Machine-learning estimates, not calculations

According to ML-estimated HSE06, the Hf monovacancy next to the V_Hf defect in baddeleyite-type HfO2 (remark: shallow levels aren't counted) has a ε(0/-2) referenced to the valence band edge of 1.73 eV. According to ML-predicted HSE06, Ca on Al's site next to interstitial C in θ-Al2O3 (remark: shallow levels aren't counted) has a ε(+2/+1) − E_V of 0.93 eV. According to ML-estimated HSE06, the first-neighbour pair formed by Ag occupying one Al site and the Ga_Al substitutional defect in w-AlN (remark: shallow levels aren't counted) has a ε(-1/-2) above the valence band maximum of 2.28 eV. At the surrogate HSE06 level, a Fe atom at an interstitial site paired with a Si_i interstitial in silicon (remark: shallow levels aren't counted) shows a (+1/0) level measured from the valence band maximum of 0.44 eV. According to estimated HSE06, a single Zr atom replacing Ga and one As atom in place of a host N atom side by side in wurtzite GaN (P63mc) (remark: shallow levels aren't counted) has a +2/+1 level, VBM-referenced of 0.03 eV. According to ML-HSE06, C on Si's site next to vanadium (V, which isn't a vacancy) on C's site in 4H-SiC (P63mc) (remark: shallow levels aren't counted) has a transition level ε(-1/0) measured from the VBM of 2.6 eV. At the ML-predicted HSE06 level, the V_Si-N_i pair in α-quartz SiO2 (P3221) (remark: shallow levels aren't counted) shows a E(+2/+1) − E_VBM of 0.9 eV. At the ML-HSE06 level, interstitial F next to interstitial Ni in monoclinic ZrO2 (P21/c) (remark: shallow levels aren't counted) shows a (+2/+1) level measured from the valence band maximum of 1.1 eV.